These calculated values have been blurred a little, so none is exact

crystal & case & method & remark & result \\
\hline
monoclinic HfO2 & nearest-neighbour configuration of an empty Hf lattice site and substitutional W on the Hf site & approximate HSE06 & W_Hf–v_Hf can rearrange into a lower defect; v_Hf(-4) may not be converged & binding energy evaluated at mid-gap 2.44 eV \\
w-AlN & Ca on Al's site next to interstitial H & approximate HSE06 & - & ε(+1/0) measured down from the conduction band edge 5.2 eV \\
SiC & interstitial W, q = 0, 4H & approximate r2SCAN & - & migration energy (within the (0 0 1) plane) 2.86 eV \\
sapphire (Al2O3) & substitutional N on the O sublattice paired with Zr in place of one Al atom & approximate HSE06 & - & pair binding energy (N_O(-1) + Zr_Al(-1) → N_O–Zr_Al(-2)) -0.64 eV \\